A fitted model's guesses for materials that may not exist (not simulated directly):

Bi (0001) on a ZrSi (111) substrate | ML-r2SCAN+rVV10 (remark: this method failed a lab check) | interface separation energy: 0.90 J m⁻²
tetragonal magnesium cyanamide (MgCN2) (#122) | ML-HSE06 | predicted band gap: 5.34 eV
melt-quenched amorphous Se0.81Al0.19 | ML-r²SCAN (remark: a learned potential made the glass) | static relative permittivity: 8.9
trigonal BaCdSnSe4 (#144) | ML-r²SCAN | predicted band gap: 1.93 eV